# Neural-network predictions (not first-principles results)

film of ScPd3 on AlGaN2(000-1) | ML-r²SCAN with HSE06 band edges (remark: this method failed a lab check) | electron Schottky barrier 1.43 eV
Sr2Pd2Al3 in #12, neutral palladium vacancy, Pd-rich | ML-r2SCAN meta-GGA | formation enthalpy 2.51 eV
NiPd7 in #51, (100) slab | ML-RPBE | N adsorption energy (RPBE) 0.32 eV
C14H9N3O3 in #4 | ML-r2SCAN meta-GGA | static dielectric constant ε0 4.31
Cd0.1875Mg0.8125S0.6875Te0.3125–Hg0.375Zn0.0625Mg0.5625Se heterointerface grown on InP(001) | ML-HSE06 with spin–orbit coupling (remark: this method failed a lab check) | barrier height for holes going from the first layer to the second layer 0.17 eV
amorphous Ga59Al41 oxide | an ML model of a learned potential | dens. 3.79 g/cm3
Mg4RhPdSi2 in P-6m2, (21-31) surface | ML-RPBE | H adsorption energy (RPBE) -0.29 eV
CuAl3 in #62 | ML-r2SCAN meta-GGA | K0 102 GPa